Approximate values from a learned model (not first-principles results):

ML-HSE06 run on amorphous As66Sr34 oxynitride with 10% N (remark: a learned potential made the glass) finished: predicted energy gap including band tails = 4.00 eV
ML-HSE06 run on a-Se62Si19Ge19 (remark: a learned potential made the glass) finished: predicted energy gap excluding band tails = 2.48 eV